At the ML-r²SCAN level, La3CoPt2Zn3 (space group No. 189) shows an unscreened Drude plasma energy of 3.05 eV.
At the ML-r2SCAN+rVV10 and r2SCAN level, Hg2CdTe2S (space group No. 9) shows an electron polaron effective mass of 0.047 m₀.